ML-r2SCAN+rVV10 with HSE06 band edges predicts that P-3m1 CaMg2Sb2(0001)/Cc BiScO3(010) has a valence band discontinuity ΔE_v (positive if higher in CaMg2Sb2) of 3.04 eV. ML-DFT-r2SCAN gives hexagonal YAl4InO9 (space group P6_3/mmc, #194) an electronic part of the relative permittivity (ε_el) of 3.36. ML-DFT-r2SCAN gives the (10-11) face of trigonal Si5GePt19 (space group P-3m1, #164) a surface energy σ of 1.70 J m-2. ML-DFT-r2SCAN predicts that monoclinic MgAu(SeO3)2 (space group C2/m, #12) has an electron effective mass of 5.3 m_0. an ML model of the study of adsorption in HSE06+D4 (starting from r2SCAN's structures) predicts that the (112) face of tetragonal Co2Be2Si (space group I4/mmm, #139) has a hydrogen adsorption energy E_ads at the HSE06-D4 level of -0.81 eV. ML-DFT-r2SCAN predicts that In-Ge-S glass (8 at.% Ge and 5 at.% S, balance In) (remark: a learned potential made the glass) has a zero-frequency dielectric constant of 25.6. ML-r2SCAN+rVV10 gives monoclinic AlIn3Ag4Te2S6 (space group C2, #5) an average lattice thermal conductivity κ_L at 300 K without isotope scattering (Boltzmann transport equation, r2SCAN) of 0.49 W m-1 K-1. ML-DFT-r2SCAN gives SrAg4Sb (space group F-43m) a formation energy per atom of -0.23 eV atom⁻¹.